The numbers that follow are not calculations or measurements: all are machine-learned estimates of what the specified method would give. Some random noise has been added.

According to estimated HSE06, the vacancy-dopant cluster binding energy (amount by which the neutral cluster lies below all its isolated neutral parts) for the dopant-decorated vacancy S3PV in diamond cubic silicon (Fd-3m, #227) equals 10.0 eV.
At the estimated HSE06 level, the association energy (neutral pair from neutral constituents, positive if bound) for a nearest-neighbor Ag_i–Be_Ge pair in zinc blende Si0.5Ge0.5 (ordered alloy) is about 1.8 eV.
Turning to the Be-Zr pair (Be_Si–Zrᵢ) in zinc-blende SiGe (an ordered alloy), the estimated HSE06 pair binding energy (positive = bound) for neutral defects amounts to 2.1 eV.
We report the estimated HSE06 incremental interstitial binding energy for the Ti_i defect trapped by a vacancy whose nearest neighbours include three Al in diamond cubic Si (Fd$\bar{3}$m) (remark: all defects neutral) as about 2.15 eV.
Note that the estimated HSE06 E_bind (positive if bound) for neutral pair from neutral constituents for a defect pair of W at an interstitial site and a Ba substitutional in Si is 2.46 eV.
